# Output of a DFT surrogate for possibly hypothetical materials (not first-principles results)

[ML-HSE06] lanthanum(III) formate (La(HCO2)3) (C2/m, #12): estimated energy gap = 5.5 eV
[ML-DD-RSH-CAM with spin-orbit coupling] Al4Zn4Sb4TeSe3 (P1): estimated energy gap = 2.0 eV
[ML-HSE06] neodymium orthoantimonate (NdSbO4) (P2_1/c, #14) (remark: 4f levels left out): estimated energy gap = 4.5 eV
[ML-HSE06] TlScW2O8 (C2/c): estimated energy gap = 4.1 eV